Approximate values from a learned model for materials that may not exist (not first-principles results):

When AlNbO4 in P-421m, no. 113 is calculated with ML-HSE06 with spin-orbit coupling where it matters, over all directions, the CBM effective mass is 1.21 m0.
When bilayer MgMoTeO6 is calculated with ML-r²SCAN+rVV10 (remark: this method failed a lab check), the reversible work of separation per unit interface area is 0.513 J/m2.
We ran ML-r²SCAN on a ZrOs/diamond (110) Schottky contact and found that its interface energy is 3.63 J/m2.
When ZnGe4(AsO4)6 in R-3, no. 148 (absolute temperature 300 K) is calculated with ML-r²SCAN+U, the isotope-pure lattice thermal conductivity (LTC) is 3.16 W/(m K).
When Ba2MgSc6Pb3O18 in P-1, no. 2 is calculated with ML-HSE06, the estimated E_gap is 3.43 eV.
We ran ML-HSE06 on a learned potential's paths on vacancy-mediated O self-diffusion in Gd3BiO6 in C2/m, no. 12 (ion charge: -2, path: the easiest) and found that its migration barrier Em is 0.70 eV.
When TiRu7I16Cl16 in P-1, no. 2 is calculated with ML-r²SCAN+rVV10, the effective hole mass is 5.1 m0.
We ran ML-r²SCAN with HSE06 band edges on a TaMoN/Si (001) Schottky contact (remark: this method failed a lab check) and found that its n-type Schottky barrier height is 0.53 eV.